Machine-learning estimates (not first-principles results).

Within ML-r²SCAN+rVV10, triclinic SrAg2ZrCl8 (P-1, no. 2) is found to have a formation energy from the elements of -1.81 eV/atom.
glassy S-Si-Te (15 at.% Si and 13 at.% Te, balance S) was studied in ML-r²SCAN+rVV10 (remark: a learned potential made the glass), where its ΔE_f equals -0.22 eV/atom.
Within ML-DFT-r2SCAN, the (10-1) surface of Rb2SiCl4 (P21/m) is found to have an ionization potential (IP) of 5.05 eV.
The (0001) surface of KAgSeF6 (P312) was studied in ML-DFT-r2SCAN, where its surface energy σ equals 0.19 J m⁻².
tetragonal TiTa2Mn3 (P-421m, no. 113) was studied in ML-DFT-r2SCAN, where its formation energy from the elements equals -0.09 eV/atom.
Within ML-r²SCAN with HSE06 band edges, the HfGe/ZnO(000-1) interface (remark: this method failed a lab check) is found to have an n-type Schottky barrier of 0.19 eV.
P6/mmm BaAg5(0001) on R-3m LaCuO2(01-12) was studied in ML-r²SCAN+rVV10 (remark: this method failed a lab check), where its ideal work of separation equals 0.86 J m⁻².
Pd/Si site exchange in orthorhombic Sc2Pd2Si3 (Cmcm, no. 63) (charge: 0) was studied in ML-DFT-r2SCAN, where its energy required to interchange two atoms on nearby lattice sites equals 1.14 eV.
low-temperature lithium arsenate(010) was studied in ML-DFT-PBEsol, where its surface energy σ equals 0.50 J m⁻².
The (100) surface of cubic calcium telluride (CaTe) (Fm-3m, no. 225) was studied in ML-r²SCAN+rVV10, where its ionization potential (IP) equals 4.89 eV.
Within ML-r²SCAN+rVV10, Ca(111) bonded to TaB(111) (remark: this method failed a lab check) is found to have an ideal work of separation of 2.30 J m⁻².
Within ML-r²SCAN+rVV10, amorphous La51B39Al10 oxide (remark: a learned potential made the glass) is found to have an elastic modulus of 75 GPa.
Fe9Al (P4/mmm) was studied in ML-DFT-r2SCAN (remark: without LO-TO splitting), where its highest optical phonon frequency at Γ equals 353 1/cm.
Within ML-DFT-r2SCAN, triclinic Ca3Ni2Si3 (P-1, no. 2) is found to have an estimated band gap E_g of 0.00 eV.
Within ML-r²SCAN with hybrid band edges, a-Sc0.7Ge0.3O1.65 on Si (remark: a learned potential made the glass; this method failed a lab check) is found to have an electron barrier height of 1.42 eV.
Within ML-HSE06 + SOC, the interface of GaP0.25Sb0.75 with In0.625Ga0.375As0.75Sb0.25 on a (001) GaSb substrate (remark: this method failed a lab check) is found to have a valence-band offset (GaP0.25Sb0.75 minus In0.625Ga0.375As0.75Sb0.25) of 0.26 eV.
monoclinic Li2Ni5O10 (C2/m, no. 12) was studied in ML-DFT-HSE06, where its optical permittivity ε_opt equals 6.22.
tetragonal LaY7O12 (I4/mmm, no. 139) was studied in ML-DFT-r2SCAN, where its CBM effective mass equals 0.61 mₑ.
Within ML-DFT-r2SCAN, a neutral Ba vacancy in BaTa4S6 (P4/mmm) (Ba-rich) is found to have a formation energy E_f of 3.64 eV.
Within ML-r²SCAN+rVV10 with HSE06 band edges, CuPd(110) on HfO2(110) (polar orthorhombic hafnia structure) is found to have an n-type Schottky barrier of 3.21 eV.
Within ML-RPBE, monoclinic Ba2Hf12Sc3N11(31-1) (C2/c, no. 15) is found to have a ΔE_H (RPBE) of -0.88 eV.
orthorhombic Ca3Pt2(001) (Immm, no. 71) was studied in ML-DFT-r2SCAN, where its work function φ equals 2.54 eV.
Within ML-r²SCAN+rVV10, monoclinic Ca3Ce2ThSb6 (C2/m, no. 12) is found to have a CBM effective mass of 18.3 mₑ.
monolayer InSe contacted by As(01-12) was studied in ML-r²SCAN+rVV10 with HSE06 band edges (remark: this method failed a lab check), where its n-type Schottky barrier equals 0.43 eV.